Surrogate-model predictions

At the estimated r2SCAN+rVV10 level, I4/mmm TiAl3(112) on Pm-3m Cu3Au(100) shows an ideal work of separation (W_sep) of 3.67 J/m2.

At the estimated r2SCAN+rVV10 level, CdF2(110) on RuS2(100) shows an ideal work of separation (W_sep) of 0.91 J/m2.

At the estimated r2SCAN+rVV10 level, Nb3Ge(111) on PbTi3O7(001) (remark: this method failed a lab check: work of separation) shows an ideal work of separation (W_sep) of 2.57 J/m2.

At the estimated r2SCAN+rVV10 level, FeAl3Si2(001) on CaHBr(001) (remark: this method failed a lab check: work of separation) shows an ideal work of separation (W_sep) of 0.26 J/m2.

At the estimated r2SCAN+rVV10 level, HfB12(100) on Cr5B3(001) shows an ideal work of separation (W_sep) of 6.31 J/m2.

At the estimated r2SCAN+rVV10 level, Ca(001) on YTaO4(010) (M′-fergusonite structure) (remark: this method failed a lab check: a work of adhesion's change between two substrates) shows a separation work of 1.05 J/m2.

According to estimated r2SCAN+rVV10, cubic PbTiO3(110) on ZnGeAs2(110) has an ideal work of separation (W_sep) of 1.2 J/m2.

According to estimated r2SCAN+rVV10, Ti3SiC2(0001) on ThO2(111) (remark: this method failed a lab check: work of separation) has an ideal work of separation (W_sep) of 2.05 J/m2.

According to estimated r2SCAN+rVV10, TaC(100) on SmRh(110) has an ideal work of separation (W_sep) of 2.56 J/m2.

According to estimated r2SCAN+rVV10, Fm-3m PrH2(111) on R3c Ag3AsS3(11-20) (remark: this method failed a lab check: work of separation) has an ideal work of separation (W_sep) of 1.49 J/m2.

At the estimated r2SCAN+rVV10 level, Pmmn Ag3Sn(021) on Pm-3m TiRe(100) shows an ideal work of separation (W_sep) of 3.46 J/m2.

According to estimated r2SCAN+rVV10, Ta2N(0001) on CuInTe2(110) (remark: this method failed a lab check: work of separation) has an ideal work of separation (W_sep) of 2.58 J/m2.

According to estimated r2SCAN+rVV10, Pt2B(0001) on CaZn2P2(0001) (remark: this method failed a lab check: work of separation) has an ideal work of separation (W_sep) of 2.35 J/m2.

According to estimated r2SCAN+rVV10, FeNi3(111) on Ta2B(001) has an ideal work of separation (W_sep) of 5 J/m2.

At the estimated r2SCAN+rVV10 level, a film of Zr(0001) on Sc-terminated aluminium diboride-type ScB2(11−21) (remark: this method has passed no lab check, and failed one on pairs that react) shows a separation work of 2.77 J/m2.

At the estimated r2SCAN+rVV10 level, tetragonal MoO2(101) on SrSn2As2(0001) shows an ideal work of separation (W_sep) of 0.79 J/m2.

At the estimated r2SCAN+rVV10 level, NiSb(10-10) on Ta3B2(100) shows an ideal work of separation (W_sep) of 2.72 J/m2.

According to estimated r2SCAN+rVV10, Pm-3n Nb3Au(111) on Fm-3m Co(111) has an ideal work of separation (W_sep) of 4.03 J/m2.

According to estimated r2SCAN+rVV10, Nb21S8(100) on SrSn(010) has an ideal work of separation (W_sep) of 1.29 J/m2.

At the estimated r2SCAN+rVV10 level, HfSi(110) on TiRu(110) shows an ideal work of separation (W_sep) of 3.68 J/m2.

According to estimated r2SCAN+rVV10, Ba5Nb4O15(0001) on InF3(01-12) has an ideal work of separation (W_sep) of 0.5 J/m2.

According to estimated r2SCAN+rVV10, Ti5Si4(100) on Pd3P2S8(0001) (remark: this method failed a lab check: work of separation) has an ideal work of separation (W_sep) of 1.78 J/m2.

At the estimated r2SCAN+rVV10 level, AuSn(0001) on SrO(100) (remark: this method failed a lab check: work of separation) shows an ideal work of separation (W_sep) of 0.92 J/m2.

According to estimated r2SCAN+rVV10, P63/mmc Sr(0001) on Fm-3m NbN(100) has an ideal work of separation (W_sep) of 1.18 J/m2.